# Values estimated by a neural network for possibly hypothetical materials (not simulated directly)

Formula & Space group & System & Method & Result \\
\hline
InAgSi$_{2}$S$_{4}$ & I-4 & - & ML-r²SCAN & ΔE$_{f}$ -0.47 eV atom⁻¹ \\
Al6CuRe2Pd8 & P4mm & (110) surface & ML-r²SCAN+rVV10 & work function φ 4.87 eV \\
LiMgSb & Pnma & - & ML-r²SCAN+rVV10 & effective mass of a hole (m*$_{h}$) 0.38 m_0 \\
(103) ZnIn$_{2}$S$_{3}$ surface & Immm & - & ML-r²SCAN+rVV10 & work function φ 4.39 eV \\
Au$_{5}$Cd$_{8}$ & I-43m & - & ML-r²SCAN & K$_{0}$ 93 GPa \\
Hf$_{2}$C & P-3m1 & neutral C monovacancy, C-rich & ML-r²SCAN & energy of formation 2.80 eV \\
Ir$_{5}$FePt$_{6}$ & Immm & - & ML-r²SCAN & ΔE$_{f}$ -0.04 eV atom⁻¹ \\
(001) Ca$_{2}$GaTaO$_{6}$ surface & C2/m & - & ML-r²SCAN & VBM depth below vacuum 5.43 eV \\